According to ML-HSE, S on O's site in Li3PO4 (Pmn21) (remark: further charges may be stable) has an E(+1/0) - E_VBM of 1.3 eV. According to ML-HSE, interstitial H in C (Fd-3m) (remark: further charges may be stable) has an E(+1/0) - E_VBM of 1.4 eV. At the ML-HSE level, an interstitial H atom in Mg₂TeSe (P4̄m2) (remark: further charges may be stable) shows an E(+1/0) - E_VBM of 1.5 eV. At the ML-DD-RSH-CAM level, a Pr-on-Lu antisite in Pr₁₇Dy₆LuO₃₆ (P1) (remark: further charges may be stable; 4f levels left out) shows an E(+1/0) - E_VBM of 1.4 eV. At the ML-HSE level, an O vacancy defect in Pr₂Ta₂NbSbO₁₃ (I4̄m2) (remark: further charges may be stable; 4f levels left out) shows an E(+1/0) - E_VBM of 3.2 eV. According to ML-HSE, H at the As position in Ca₂MgAs₂ (Cmc2₁) (remark: further charges may be stable) has an E(+1/0) - E_VBM of 1.0 eV. According to ML-r²SCAN with HSE06 band edges, Al at the In position in AsInO₂ (P6₃/mmc) (remark: further charges may be stable) has an E(+1/0) - E_VBM of 0.1 eV. According to ML-r²SCAN+rVV10 with HSE06 band edges, a S-on-Hg antisite in BeHg₂S₃ (Cmc2₁) (remark: further charges may be stable) has an E(+1/0) - E_VBM of 0.6 eV. At the ML-r²SCAN+rVV10 with HSE06 band edges level, Tl on Bi's site in BiTl3S4 (Cc) (remark: further charges may be stable) shows an E(+1/0) - E_VBM of 0.4 eV. At the ML-r²SCAN with HSE06 band edges level, F at the Se position in Al₂Se₃ (Cc) (remark: further charges may be stable) shows an E(+1/0) - E_VBM of 1.8 eV. According to ML-HSE, C at the N position in SrSi₆N₈ (Imm2) (remark: further charges may be stable) has an E(+1/0) - E_VBM of 0.3 eV. At the ML-HSE level, F at the O position in SrSc₂(SeO₃)₄ (P1̄) (remark: further charges may be stable) shows an E(+1/0) - E_VBM of 2.9 eV. At the ML-r²SCAN with HSE06 band edges level, an O vacancy defect in Ag₂GaO(BO₃) (P3̄) (remark: further charges may be stable) shows an E(+1/0) - E_VBM of 1.2 eV. At the ML-HSE level, Gd on Tl's site in KTlO2 (R-3m) (remark: further charges may be stable; 4f levels left out) shows an E(+1/0) - E_VBM of 0.4 eV. According to ML-DD-RSH-CAM, Ta at the Cd position in Hg₂CdZnS₄ (I4̄2m) (remark: further charges may be stable) has an E(+1/0) - E_VBM of 1.8 eV. At the ML-HSE level, F on O's site in BaGa4O7 (Pmn21) (remark: further charges may be stable) shows an E(+1/0) - E_VBM of 4.3 eV. According to ML-HSE, F at the O position in NiC₂O₄ (P2₁/c) (remark: further charges may be stable) has an E(+1/0) - E_VBM of 3.0 eV. At the ML-DD-RSH-CAM level, Cl at the O position in V₂O₅ (Pmmn) (remark: further charges may be stable) shows an E(+1/0) - E_VBM of 2.4 eV. According to ML-HSE, a Si vacancy defect in Sr₂Mg₂GeSi (P4mm) (remark: further charges may be stable) has an E(+1/0) - E_VBM of 0.5 eV. According to ML-r²SCAN with HSE06 band edges, a Tm vacancy defect in Tm₂CrS₄ (Pca2₁) (remark: further charges may be stable; 4f levels left out) has an E(+1/0) - E_VBM of 0.2 eV. At the ML-r²SCAN with HSE06 band edges level, Cl at the O position in CeW₂O₈ (P2₁3) (remark: further charges may be stable) shows an E(+1/0) - E_VBM of 3.0 eV. According to ML-r²SCAN with HSE06 band edges, a La-on-Na antisite in NaLaSiS₄ (P2₁) (remark: further charges may be stable) has an E(+1/0) - E_VBM of 3.0 eV. At the ML-r²SCAN with HSE06 band edges level, Al at the Zn position in Zn₂TaN₃ (Cmc2₁) (remark: further charges may be stable) shows an E(+1/0) - E_VBM of 3.3 eV. At the ML-r²SCAN with HSE06 band edges level, interstitial O in LiNbO3-type LiUO₃ (remark: further charges may be stable) shows an E(+1/0) - E_VBM of 1.0 eV. According to ML-HSE, Mo at the vanadium position in VMg₂N₃ (P3̄m1) (remark: further charges may be stable) has an E(+1/0) - E_VBM of 1.1 eV. According to ML-HSE, F on O's site in Ag2GeO3 (P212121) (remark: further charges may be stable) has an E(+1/0) - E_VBM of 1.2 eV. At the ML-r²SCAN with HSE06 band edges level, interstitial Te in GeAsTe₃ (P3̄1m) (remark: further charges may be stable) shows an E(+1/0) - E_VBM of 0.4 eV. According to ML-HSE, F at the O position in C₆H₁₅NO₂ (Fdd2) (remark: further charges may be stable) has an E(+1/0) - E_VBM of 3.1 eV. According to ML-HSE, Si at the Al position in Al₂CS (P4̄m2) (remark: further charges may be stable) has an E(+1/0) - E_VBM of 1.1 eV. At the ML-r²SCAN with HSE06 band edges level, an O vacancy defect in Sr₂BiScO₆ (P2₁/c) (remark: further charges may be stable) shows an E(+1/0) - E_VBM of 2.0 eV. According to ML-r²SCAN with HSE06 band edges, interstitial F in orthorhombic RbCaF₃ (remark: further charges may be stable) has an E(+1/0) - E_VBM of 0.8 eV. According to ML-HSE, interstitial O in Ca₂₁Mg₃Cd₈O₃₂ (P4/nmm) (remark: further charges may be stable) has an E(+1/0) - E_VBM of 0.1 eV.